Surrogate-model predictions

At the ML-predicted HSE06 level, Si on the Te site paired with a Mn atom at an interstitial site in zinc-blende CdTe (remark: shallow levels aren't counted) shows a charge transition level (+1/0) below the conduction band minimum of 1.26 eV.

At the ML-predicted HSE06 level, a complex of chlorine replacing an oxygen atom and interstitial fluorine in bixbyite In2O3 (remark: shallow levels aren't counted) shows a +1/0 level below the conduction band minimum of 2.1 eV.

According to ML-estimated HSE06, a complex of an As_N substitution and tungsten replacing an aluminum atom in wurtzite AlN (remark: shallow levels aren't counted) has a +3/+2 level below the conduction band minimum of 4 eV.

At the surrogate HSE06 level, the Hf_Si substitutional defect directly beside a single Mn atom replacing Si in orthorhombic Si2N2O (remark: shallow levels aren't counted) shows a 0/-1 thermodynamic level below the CBM of 4.06 eV.

According to ML-HSE06, one Co atom in an interstitial position paired with the As_Ga substitutional defect at nearest-neighbour distance in zinc-blende GaAs (remark: shallow levels aren't counted) has a +2/+1 level below the conduction band minimum of 1.19 eV.

At the estimated HSE06 level, an oxygen atom occupying an arsenic site next to interstitial lithium in zinc-blende AlAs (remark: shallow levels aren't counted) shows a distance of the +2/0 level below the conduction band of 1.32 eV.

At the ML-HSE06 level, C on Si's site next to interstitial vanadium (V, which isn't a vacancy) in zinc-blende SiGe (F-43m) (an ordered alloy) (remark: shallow levels aren't counted) shows a (2+/+) CTL below the CBM of 0.86 eV.

At the estimated HSE06 level, aluminum in place of one carbon atom paired with a fluorine interstitial in diamond (remark: shallow levels aren't counted) shows a transition level below conduction band (0/-1) of 3.62 eV.

According to estimated HSE06, one H atom in an interstitial position as a nearest neighbour of C occupying one O site in bixbyite Sc2O3 (remark: shallow levels aren't counted) has a depth of the +1/-1 level below the CBM of 2.73 eV.

At the ML-estimated HSE06 level, indium replacing a carbon atom next to interstitial nickel in 4H-SiC (remark: shallow levels aren't counted) shows a 0/-1 transition level relative to the CBM (downward) of 1.17 eV.

At the ML-predicted HSE06 level, an Al_La substitution paired with indium in place of one lanthanum atom in A-La2O3 (remark: shallow levels aren't counted) shows a +1/0 thermodynamic level below the CBM of 4.65 eV.

According to estimated HSE06, interstitial Fe next to interstitial O in monoclinic ZrO2 (P21/c) (remark: shallow levels aren't counted) has a +2/+1 transition level relative to the CBM (downward) of 3.49 eV.

At the surrogate HSE06 level, B on Hf's site next to interstitial N in monoclinic HfO2 (remark: shallow levels aren't counted) shows a charge transition level (0/-2) below the conduction band minimum of 2.62 eV.

According to ML-predicted HSE06, one Na atom in place of a host Zn atom next to Mn at an interstitial site in zinc-blende ZnS (remark: shallow levels aren't counted) has a transition level below conduction band (+1/0) of 1.85 eV.

According to ML-predicted HSE06, a Ga_Mo substitution next to substitutional Zr on the Mo sublattice in 2H-MoS2 (P63/mmc) (remark: shallow levels aren't counted) has a transition level below conduction band (-1/-2) of 1.23 eV.

At the ML-HSE06 level, a complex of the V_Ga defect and one Mg atom in place of a host Ga atom at nearest-neighbour separation in wurtzite GaN (remark: shallow levels aren't counted) shows a distance of the 0/-1 level below the conduction band of 1.95 eV.